Machine-learning estimates, not calculations

AuSn(0001)/In(101) interface by ML-predicted r2SCAN+rVV10 => work of separation 1.9 J/m²
Immm Ti3B4(001) on Cmcm Hf3AlN(010) by ML-predicted r2SCAN+rVV10 => work of separation 4 J/m²
P4/nmm SrTiN2(001) on I-42d CuInS2(101) by ML-predicted r2SCAN+rVV10 => work of separation 0.7 J/m²
RbNdS2(10-14)/SrF2(110) interface by ML-predicted r2SCAN+rVV10 => work of separation 0.7 J/m²